Estimates for ideal, clean interfaces

With estimated r2SCAN+rVV10, we obtain for Pm-3m HfRu(111) on Pmmn RuB2(110) a work per unit area to separate the interface into two free surfaces of 4.46 J/m^2.
Calculations on Ag(100) grown on Ni2Si(001) with estimated r2SCAN+rVV10 yield a work per unit area to separate the interface into two free surfaces of 2.38 J/m^2.
With estimated r2SCAN+rVV10, we obtain for DyH2(110) grown on 4H SiC(10-10) (remark: this method failed a lab check: work of separation) a work per unit area to separate the interface into two free surfaces of 2.32 J/m^2.
Calculations on Ag2ZnSnS4(103) grown on BaCu2O2(100) with estimated r2SCAN+rVV10 yield a work per unit area to separate the interface into two free surfaces of 1 J/m^2.
Calculations on Ac2O3(01-11) grown on NaInSe2(01-12) with estimated r2SCAN+rVV10 yield a work per unit area to separate the interface into two free surfaces of 1.04 J/m^2.
Calculations on the interface between Cu3Au(111) and CeO2(110) (fluorite type) with estimated r2SCAN+rVV10 (remark: this method failed a lab check: a work of adhesion's change between two substrates) yield a reversible work per unit area to separate the interface into two free surfaces of 1.18 J/m^2.
With estimated r2SCAN+rVV10, we obtain for P6/mmm HfB2(10-11) on Pm-3m TiRu(100) a work per unit area to separate the interface into two free surfaces of 4.8 J/m^2.
Calculations on Ta(100) grown on RbLaSe2(0001) with estimated r2SCAN+rVV10 (remark: this method failed a lab check: work of separation) yield a work per unit area to separate the interface into two free surfaces of 0.27 J/m^2.
With estimated r2SCAN+rVV10, we obtain for TiGe2(010) grown on ZnTiO3(0001) (remark: this method failed a lab check: work of separation) a work per unit area to separate the interface into two free surfaces of 1.14 J/m^2.
Calculations on Pa-3 PdSb2(110) on I-42d CuGaS2(110) with estimated r2SCAN+rVV10 (remark: this method failed a lab check: work of separation) yield a work per unit area to separate the interface into two free surfaces of 1.01 J/m^2.
With estimated r2SCAN+rVV10, we obtain for ThRh3(111) grown on VN(100) a work per unit area to separate the interface into two free surfaces of 2.38 J/m^2.
Calculations on TiGa3(101) grown on Rb2PbCl6(111) with estimated r2SCAN+rVV10 (remark: this method failed a lab check: work of separation) yield a work per unit area to separate the interface into two free surfaces of 1.97 J/m^2.
With estimated r2SCAN+rVV10, we obtain for Fm-3m BaF2(110) on P-3m1 Nd2O2S(0001) a work per unit area to separate the interface into two free surfaces of 0.62 J/m^2.
With estimated r2SCAN+rVV10, we obtain for Ru2Si(100) grown on BaBr2(001) (remark: this method failed a lab check: work of separation) a work per unit area to separate the interface into two free surfaces of 0.91 J/m^2.
With estimated r2SCAN+rVV10, we obtain for the interface between Au(001) and Mo2C(101) (ζ-Fe2N type) (remark: this method has passed no lab check, and failed one on pairs that react) a reversible work per unit area to separate the interface into two free surfaces of 3.03 J/m^2.
With estimated r2SCAN+rVV10, we obtain for LaS(100) grown on ZrS(001) a work per unit area to separate the interface into two free surfaces of 0.94 J/m^2.